Estimates, from a fitted model

Columns: ML-estimated compression modulus [GPa]; ML-estimated Debye θ [K]; ML-estimated volume per atom [Å³]; ML-estimated melting point [K]; ML-estimated highest phonon frequency ω_max [cm-1]
Fe2Ba3F12: 48.5 297 15.09 1100 583
SnCdSb2: 47.9 197 33.9 680 190
ZrBr3.1977P0.0323: 15.2 148 31.5 830 291
BaNi1.84Co0.16As2: 67 244 19.92 1400 247
Gd2Al1.26Ge5.74: 79 284 19.73 1100 281
Mo0.92Ru0.08: 274 440 15.39 2500 273
TbHoS3: 82 284 22.1 1900 334
Er2Zr0.8Ti1.2O7: 182 506 12.14 2200 807
Ti9Ni4Tb11: 63 192 22.7 1100 224
Hf2NaO4: 144 405 12.35 2200 712
GeMo: 197 483 15.20 1800 304
CeBrO: 53 254 21.3 1800 407
Cd6V6YbBO24: 105 376 13.19 1400 1095
VSr2S4: 44.2 259 24.3 1500 443
Ti0.7Sn0.3Cl4: 9.1 161 28.9 370 477
Re2B0.1C0.9: 387 425 11.67 2700 647
Pd4P: 164 243 14.35 1300 346
Mg2Zr (P6_3/mmc): 61 349 22.4 1200 284
PbBe: 55 179 19.43 860 383
Ti0.2Zr0.8 (P6_3/mmc): 90 269 22.1 1700 186
Fe2Re3: 306 397 13.31 2100 264
Rb2As6P4O23: 43.4 371 13.84 940 1132
Co7C3: 239 476 9.25 1300 694
Lu0.1Hf0.9: 98 228 22.9 2200 138
GdMn0.51Cu0.49O3: 162 406 11.30 1800 640
Ca0.9Zn0.1Se: 52 295 25.6 1900 229
Cu4Al8Eu3: 70 344 19.15 1200 335
Sr0.3Ba0.7BiO3 (R-3): 116 333 16.23 1700 576
K0.04Na0.96LaO2: 77 381 16.00 2000 479
Cu2Mo3: 216 414 14.06 1600 301
BiRuZr: 135 229 20.7 1700 225
MnAlAg2: 93 252 16.26 1200 233